Rough figures, taken from calculations and perturbed at random.

The approximate DFT (r2SCAN) E(0/+1) - E_VBM for silicon on the tin site in rutile SnO2 (No. 136) is about -0.17 eV.
System: Hf on Ga's site next to a vacancy of Ga in β-Ga2O3 (C2/m) (remark: the host may rearrange around Hf_Ga–v_Ga(+1); Hf_Ga–v_Ga can rearrange into a lower defect); functional: approximate PBE0; E(0/+1) - E_VBM: 0.89 eV.
In the case of nitrogen on the oxygen site complexed with scandium on the zirconium site in m-ZrO2, the E(+1/+2) - E_VBM from approximate PBE0 is about 2.14 eV.
Next is the vacancy complexed with a hydrogen interstitial in cubic diamond (C), where approximate hybrid DFT (HSE06) puts the E(−2/−1) - E_VBM at 4.27 eV.
In approximate DFT (r2SCAN), the E(−3/+1) - E_VBM associated with carbon on the oxygen site complexed with scandium on the zirconium site in monoclinic ZrO2 (No. 14) is 2.61 eV.
Next is germanium on the aluminum site complexed with zirconium on the aluminum site in α-Al2O3, where approximate DFT (r2SCAN) puts the E(−1/0) - E_VBM at 5.68 eV.
With approximate hybrid DFT (HSE06), the E(−1/0) - E_VBM for substitutional germanium complexed with substitutional oxygen in diamond (C) is 3.8 eV.
Within the approximate DFT (r2SCAN) approximation, the E(0/+2) - E_VBM for tungsten on the hafnium site complexed with an oxygen self-interstitial in HfZrO4 (No. 7, chemically ordered alloy) takes the value 0.98 eV.
For a system consisting of Be on Ga's site next to Be on Ga's site in beta-Ga2O3 (C2/m) (remark: the host may rearrange around Be_Ga–Be_Ga(+1)), the approximate DFT (r2SCAN) E(0/+1) - E_VBM is -0.34 eV.
Approximate hybrid DFT (HSE06) puts the E(0/+1) - E_VBM for Mg on Ga's site next to N on O's site in beta-Ga2O3 (C2/m) (remark: Mg_Ga–N_O(+1) is lower with its parts further apart; Mg_Ga–N_O(+1) has rearranged away from the named sites; the host may rearrange around Mg_Ga–N_O(+1)) at 2.24 eV.
Approximate PBE0 predicts the E(−2/+2) - E_VBM for Ga on Zr's site next to N on O's site in monoclinic ZrO2 (P21/c) to be 2.95 eV.
For nitrogen on the oxygen site complexed with tin on the gallium site in monoclinic Ga2O3, the E(+1/+2) - E_VBM at the approximate PBE0 level of theory is about 1.83 eV.
The approximate DFT (r2SCAN) value of the E(−1/0) - E_VBM for gallium on the hafnium site complexed with tungsten on the hafnium site in HfZrO4 (No. 7, chemically ordered alloy) (remark: a level of Ga_Hf–W_Hf may be missing) is 3.7 eV.
Result for Si on Hf's site in HfSiO4 (I41/amd), approximate PBE0 level, E(0/+1) - E_VBM: 1.1 eV.
Note that the approximate PBE0 E(+1/+2) - E_VBM for calcium on the aluminum site complexed with a missing aluminum atom in AlN (remark: Ca_Al–v_Al(+2) can rearrange into a lower defect; the host may rearrange around Ca_Al–v_Al(+2); Ca_Al–v_Al(+1) can rearrange into a lower defect; the host may rearrange around Ca_Al–v_Al(+1); Ca_Al–v_Al can rearrange into a lower defect) is about 1.21 eV.
Method: approximate DFT (r2SCAN); property: E(−1/0) - E_VBM; structure: oxygen on the arsenic site complexed with a missing aluminum atom in AlAs; value: about 0.39 eV.
At the approximate PBE0 level, the E(0/+1) - E_VBM for magnesium on the zinc site complexed with tin on the zinc site in ZnO (remark: at or just beyond a band edge in HSE06) is 3.00 eV.
For the E(−1/0) - E_VBM of Re on W's site next to a vacancy of W in 2H-WSe2 (P63/mmc), approximate hybrid DFT (HSE06) yields 0.2 eV.
